Neural-network predictions for known or invented materials.

[ML-r²SCAN+SOC] C8H12Ag2FeN4O2W2 in P21/c: spin-splitting parameter α of the valence band = 0.0000 eV Å
[ML-r2SCAN] BiSrVO5 in P2_1/c, monoclinic: electronic polarisability = 15.3 Å³ per formula unit
[ML-r2SCAN] Hf9SnO20 in C2/m, monoclinic: hole polaron binding energy = 313 meV
[ML-r²SCAN+rVV10 shifted to the HSE06 gap] Tl2SrCdBr6 in R-3: refractive index n in the crystallographic c direction at λ = 589 nm = 2.01
[ML-r2SCAN] V5Mn in Cmmm, orthorhombic: interband ε2 at 5 eV = 9.0
[ML-r2SCAN] Ca2AlTe2 in C2/m, monoclinic: interband ε2 at 2 eV = 4.44
[ML-r2SCAN] BiRh6S4 in Cmcm: intensity reflection coefficient at 450 nm = 50.1 %
[ML-r2SCAN] Ca4As2S3 in Pmc2_1, orthorhombic: highest long-wavelength LO phonon frequency ωLO = 332 cm⁻¹
[ML-r2SCAN] La2Ti2Zn15 in R-3m: L* = 81.3
[ML-r²SCAN shifted to the HSE06 gap] YAgS4 in P4/nbm, tetragonal: lowest photon energy with direct absorption coefficient α_dir ≥ 1 μm⁻¹ = 2.61 eV
[ML-r2SCAN] Ti2Ru3Ga2 in I4/mmm: intensity reflection coefficient at 450 nm = 55.5 %
[ML-r2SCAN] NiYbAg2P2 in P-3m1: elastic tensor component C33 = 138 GPa
[ML-HSE06] HgSnSO6 in P-31c, trigonal: predicted min. direct gap (incl. SOC) = 2.70 eV
[ML-r2SCAN] MgFeC2 in Amm2, orthorhombic: ΔHf (incl. SOC) = 0.13 eV per atom
[ML-r2SCAN] Cs3CaP2Rh8 in P-3m1, trigonal: solar-weighted absorptance of an optically thick sample = 46.5 %
[ML-r²SCAN+U] CdNiCoF6 in P321, trigonal: mh* (DOS) = 17.0 m_e
[ML-r2SCAN] Y2CuZn3 in Pmm2, orthorhombic: elastic tensor component C13 = 55 GPa
[ML-r²SCAN+U] K8Al2Ga4Co5O20 in C2/c, monoclinic: logarithmic derivative of the magnetic moment with respect to volume = 0.08
[ML-r²SCAN+U] Be2FeP3O8 in R-3m: effective mass of electrons in the (001) plane = 15.5 m_e
[ML-r²SCAN+U] SrMgMnO4F in C2/c, monoclinic: predicted V(dE_g/dV) = -0.68 eV
[ML-r2SCAN] niobium(V) oxide in Cm, monoclinic: electronic polarisability = 12.7 Å³ per formula unit
[ML-r2SCAN] YPd2Pt in P4/mmm, tetragonal: interband ε2 at 0.5 eV = 7.3
[ML-r2SCAN] Cu2MgSiSe4 in I-42m, tetragonal: intensity of the strongest infrared line = 744 km/mol
[ML-r2SCAN] In3O in P-6m2, hexagonal: net magnetic moment μ = 0.000 μB/atom